Values estimated by a neural network (not calculations)

Task: estimate the ML-DFT (r2SCAN) result for ScSiZn (Pnma) (remark: without LO-TO splitting).
Answer: highest zone-center phonon frequency 358 cm⁻¹

Task: estimate the ML-DFT (r2SCAN) result for ZrCd$_7$Ag$_7$Sb$_7$Se$_{30}$ (I$\bar{4}$) (remark: without LO-TO splitting).
Answer: highest zone-center phonon frequency 249 cm⁻¹

Q: What does ML-DFT (r2SCAN) give for Al31BN32 (P-43m) (remark: without LO-TO splitting)?
A: The highest zone-center phonon frequency is 846 cm⁻¹.

Task: estimate the ML-DFT (r2SCAN) result for AgLa$_2$NbO$_6$ (C2/m) (remark: without LO-TO splitting).
Answer: highest zone-center phonon frequency 770 cm⁻¹

Task: estimate the ML-r2SCAN+U result for Bi$_2$CoTiO$_6$ (P2$_1$/c) (remark: without LO-TO splitting).
Answer: highest zone-center phonon frequency 656 cm⁻¹

Q: What does ML-PBE0 give for InZrNbO$_6$ (P312) (remark: without LO-TO splitting)?
A: The highest zone-center phonon frequency is 745 cm⁻¹.

Q: What does ML-DFT (r2SCAN) give for Y$_2$MgSc$_7$Mn$_2$Au$_3$ (Immm) (remark: without LO-TO splitting)?
A: The highest zone-center phonon frequency is 262 cm⁻¹.

Q: What does ML-DFT (r2SCAN) give for DyCuO$_2$ (R$\bar{3}$m) (remark: without LO-TO splitting)?
A: The highest zone-center phonon frequency is 695 cm⁻¹.